A fitted model's guesses for known or invented materials:

ML-DFT (r2SCAN) gives the V_Be^0 defect in Sr2BeSi2O7 in P-42_1m (Be-rich growth conditions) an energy of formation of 9.6 eV. ML-r²SCAN+rVV10 gives Ca2Ga2Ag4Sn2Te8S3 in P-1 (T/K = 300) a k_L (no isotope scattering) of 0.3 W m-1 K-1. ML-r²SCAN+rVV10 gives Sc(0001) on Al-ended Ta2AlC(0001) (211 MAX structure) (remark: this method failed a lab check) an ideal work of separation (W_sep) of 3.3 J/m^2. ML-r²SCAN+rVV10 gives C2/m BiSe2(100) on R-3m MgAl2Se4(0001) (remark: this method failed a lab check) a separation work of 0.2 J/m^2. ML-DFT (r2SCAN) gives Mg2BiTcO6 in Fm-3m a modulus of rigidity of 70 GPa. ML-HSE06 + SOC gives In0.0625Al0.5Ga0.4375As/In0.25Ga0.75As on GaAs(001) (remark: this method failed a lab check) a ΔE_c (In0.25Ga0.75As relative to In0.0625Al0.5Ga0.4375As) of -0.6 eV. ML-r²SCAN+rVV10 gives Fr5AgPoO2 in P2_1/c an average electron effective mass of 0.4 mₑ. ML-DFT (r2SCAN) predicts that amorphous Si50Pd26P24 oxide (remark: a learned potential made the glass) has a static dielectric constant of 6.1. ML-r²SCAN with hybrid band edges predicts that a GaN channel with an a-Dy0.7La0.3O1.5 dielectric (remark: a learned potential made the glass; this method failed a lab check; 4f levels left out) has a CBO (Dy0.7La0.3O1.5 minus GaN) of 1.5 eV. ML-DFT (r2SCAN) gives CaGd2BeAl2Si2O12 in I41/acd a hole eff. mass of 6 mₑ. ML-hybrid DFT (HSE06) predicts that C7H7ClN2 in P-1 has an estimated energy gap of 3.9 eV. ML-r²SCAN+U gives MgFe2MoO6 in C2/c a modulus of rigidity of 58 GPa.